Estimates from a network trained on simulations for possibly hypothetical materials (not calculations).

ML-r2SCAN+rVV10 predicts that Cr(110) on MoN-ended MoN(11−20) (δ-MoN structure) (remark: this method failed a lab check) has an ideal work of separation of 4.09 J/m². ML-r2SCAN meta-GGA predicts that Bi3CdZr5 (P6_3/mcm, No. 193) has an enthalpy of formation of -0.44 eV/atom. ML-r2SCAN meta-GGA predicts that the (111) face of Rb2SiH6 (Fm-3m, No. 225) has an ionisation energy of 3.91 eV. ML-r2SCAN meta-GGA gives the (101) surface of Ni2Mg3 (I4/mmm) a meta-GGA (r2SCAN) adsorption energy for *C of 2.21 eV. ML-r2SCAN+rVV10 with HSE06 band edges predicts that Fm-3m MgO(100) on Fm-3m Mg2Sn(110), fit 2 has a band offset VBM(MgO) − VBM(Mg2Sn) of -3.65 eV. ML-r2SCAN+rVV10 gives an I4_1/amd BaCu2O2 (100)/Pm-3n Cr3Si (110) junction (remark: this method failed a lab check) an ideal work of separation of 2.93 J/m². ML-r2SCAN with HSE06 band edges gives an interstitial Li atom in Au2CaO4 (I4_1/a, No. 88) (remark: further charges may be stable) a charge-state transition level (1+/0) referenced to the VBM of 2.75 eV. ML-r2SCAN+rVV10 with HSE06 band edges gives Li substituting for Ca in CaBa2P2 (Ibam, No. 72) (growth conditions most conducive to defect formation) (remark: further charges may be stable) a formation energy with the Fermi level at midgap of 0.41 eV. ML-r2SCAN meta-GGA predicts that the (0001) face of MoDyPrO6 (P3m1, No. 156) has a γ_surf of 0.72 J/m². ML-r2SCAN+U and HSE06 gives CoSr2O4 (Cmce, No. 64) an ion-clamped dielectric constant of 6.11. ML-r2SCAN+rVV10 gives amorphous C87B13 at 2.116 g/cm³ (remark: a learned potential made the glass) an E_form of 0.53 eV/atom. ML-r2SCAN+rVV10 gives Ag5Se4S4 (I-4, No. 82) an estimated energy band gap of 0.00 eV. ML-r2SCAN meta-GGA gives the (101) surface of BaSi2P2 (P42mc) an ionisation energy of 3.78 eV. ML-r2SCAN meta-GGA predicts that CrAl3S6 (R3, No. 146) (calculated at 300 K) has a phonon thermal conductivity of the isotopically pure crystal of 8.0 W/m·K. ML-r2SCAN+U gives BaMn2O9P2 (Pbcn, No. 60) an electron effective mass m* of 2.63 mₑ. ML-r2SCAN meta-GGA predicts that amorphous Si81Al10Mg9 oxide (remark: a learned potential made the glass) has an E_form of -2.92 eV/atom. ML-r2SCAN+D3 gives amorphous GaSiTeSe (atomic ratio Ga:Si:Te:Se = 21:32:29:18) (remark: a learned potential made the glass) an E_form of -0.19 eV/atom. an ML model of the study of a defect (r2SCAN, against HSE06's band edges) predicts that Al on Si's site in Mg2Si2As3P (C2) (remark: further charges may be stable) has a ΔE_f of the defect at midgap under optimal growth conditions for its formation of 0.49 eV. ML-r2SCAN meta-GGA gives amorphous Ga–Al–Sn–O (24.1 at.% Ga, 13 at.% Al, 2.4 at.% Sn and 60.5 at.% O) (remark: a learned potential made the glass) a static relative permittivity of 10.7. ML-GW (G0W0 from r2SCAN) gives Cd2SnSiP4 (I-4) an estimated energy band gap of 2.00 eV. an ML model of a dielectric-dependent hybrid+SOC predicts that the LaAl0.75Sc0.25O3/PbZr0.25Ge0.75O3 heterojunction grown on BiAl0.75Ga0.25O3(001) (remark: this method failed a lab check) has a band offset VBM(LaAl0.75Sc0.25O3) − VBM(PbZr0.25Ge0.75O3) of -0.91 eV. ML-r2SCAN meta-GGA gives Sc3SbO7 (Cmcm, No. 63) an ion-clamped dielectric constant of 4.40. ML-HSE06 hybrid DFT gives MnZnBe2Te4 (C2221) an estimated energy band gap of 2.47 eV. ML-r2SCAN with HSE06 band edges gives a Se self-interstitial in olivine-type Mg2GeSe4 (remark: further charges may be stable) a charge-state transition level (1+/0) referenced to the VBM of 0.55 eV.